| compound | theory | remark | estimated Tauc gap [eV] |
|---|---|---|---|
| amorphous 76.7SiO₂·11.1B₂O₃·12.2MgO | ML-r2SCAN with HSE06's shift | a learned potential made the glass; this method failed a lab check | 7.30 |
| amorphous 33GeO₂·27WO₃·28ZrO₂·12TeO₂ | ML-r2SCAN with HSE06's shift | a learned potential made the glass; this method failed a lab check | 4.24 |
| amorphous 77.3SiO₂·22.7Ta₂O₅ | ML-r2SCAN with HSE06's shift | a learned potential made the glass; this method failed a lab check | 5.25 |
| amorphous Si85Co15 oxide | ML-r2SCAN with HSE06's shift | a learned potential made the glass; this method failed a lab check | 5.16 |
| amorphous 78.8TiO₂·16.4Ta₂O₅·4.8Al₂O₃ | ML-r2SCAN with HSE06's shift | a learned potential made the glass; this method failed a lab check | 4.15 |
| amorphous 54ZrO₂·46WO₃ | ML-r2SCAN with HSE06's shift | a learned potential made the glass; this method failed a lab check | 4.20 |
| amorphous 82La₂O₃·18Al₂O₃ | ML-r2SCAN with HSE06's shift | a learned potential made the glass; this method failed a lab check | 5.10 |
| amorphous 87B₂O₃·13Bi₂O₃ | ML-r2SCAN with HSE06's shift | a learned potential made the glass; this method failed a lab check | 5.24 |
| amorphous 20.5Al₂O₃·31.3SiO₂·25.3BaO·22.9TiO₂ | ML-r2SCAN with HSE06's shift | a learned potential made the glass; this method failed a lab check | 4.76 |
| amorphous In29Sb4Te51Se16 | ML-r2SCAN with HSE06's shift | a learned potential made the glass; this method failed a lab check | 0.89 |
| Ga₈₂Ge₁₈ glass | ML-r2SCAN with HSE06's shift | a learned potential made the glass; this method failed a lab check | 0.90 |
| amorphous 51Ta₂O₅·35Y₂O₃·14Nb₂O₅ | ML-r2SCAN with HSE06's shift | a learned potential made the glass; this method failed a lab check | 4.62 |
| amorphous 87SiO₂·10.2P₂O₅·2.8Al₂O₃ | ML-r2SCAN with HSE06's shift | a learned potential made the glass; this method failed a lab check | 7.74 |
| amorphous 33.3B₂O₃·41.3GeO₂·25.3HfO₂ | ML-r2SCAN with HSE06's shift | a learned potential made the glass; this method failed a lab check | 5.73 |
| amorphous Hf₀.₈₇Lu₀.₁₃O₁.₁₇₈N₀.₅₀₅ | ML-r2SCAN with HSE06's shift | a learned potential made the glass; this method failed a lab check | 3.65 |
| amorphous Si56Hf30La14 oxide | ML-r2SCAN with HSE06's shift | a learned potential made the glass; this method failed a lab check | 6.22 |
| amorphous Ge₁₆Sb₁₆Se₅₉S₉ | ML-r2SCAN with HSE06's shift | a learned potential made the glass; this method failed a lab check | 1.71 |
| amorphous Cu38Te25Se37 | ML-r2SCAN with HSE06's shift | a learned potential made the glass; this method failed a lab check | 1.11 |
| amorphous Ge₃₅Te₂₂S₄₃ | ML-r2SCAN with HSE06's shift | a learned potential made the glass; this method failed a lab check | 1.07 |
| amorphous Si₀.₆₅Sr₀.₂B₀.₁₅O₀.₆₂₅N₀.₇₃₃ | ML-r2SCAN with HSE06's shift | a learned potential made the glass; this method failed a lab check | 4.86 |
| amorphous In₃₇As₃₀Se₂₈S₅ | ML-r2SCAN with HSE06's shift | a learned potential made the glass; this method failed a lab check | 0.77 |
| amorphous 39.9Ta₂O₅·46.2HfO₂·14GeO₂ | ML-r2SCAN with HSE06's shift | a learned potential made the glass; this method failed a lab check | 4.83 |
| amorphous Si79La21 oxide | ML-r2SCAN with HSE06's shift | a learned potential made the glass; this method failed a lab check | 6.58 |
| amorphous Al₀.₅₅Hf₀.₂₆Si₀.₁₉O₀.₈₈₁N₀.₅₆₃ | ML-r2SCAN with HSE06's shift | a learned potential made the glass; this method failed a lab check | 4.26 |
| amorphous Si52B25Hf23 oxynitride with 32% N | ML-r2SCAN with HSE06's shift | a learned potential made the glass; this method failed a lab check | 4.56 |
| amorphous Ge₉As₂₄Sb₃₄Te₃₃ | ML-r2SCAN with HSE06's shift | a learned potential made the glass; this method failed a lab check | 0.45 |
| amorphous Ge₃₃Sb₂₅S₄₂ | ML-r2SCAN with HSE06's shift | a learned potential made the glass; this method failed a lab check | 0.70 |
| amorphous Te48La39Al8Ni5 oxide | ML-r2SCAN with HSE06's shift | a learned potential made the glass; this method failed a lab check | 3.80 |
| amorphous 77.6ZrO₂·9.3Ta₂O₅·13.1SrO | ML-r2SCAN with HSE06's shift | a learned potential made the glass; this method failed a lab check | 5.03 |
| amorphous Si₀.₇₅In₀.₁₃B₀.₁₂O₀.₈₉₉N₀.₆₅₁ | ML-r2SCAN with HSE06's shift | a learned potential made the glass; this method failed a lab check | 4.25 |
| amorphous 87.4SnO₂·5.3Ga₂O₃·7.4TiO₂ | ML-r2SCAN with HSE06's shift | a learned potential made the glass; this method failed a lab check | 2.52 |
| amorphous 35.5Al₂O₃·20.7P₂O₅·34.7HfO₂·9.1K₂O | ML-r2SCAN with HSE06's shift | a learned potential made the glass; this method failed a lab check | 6.26 |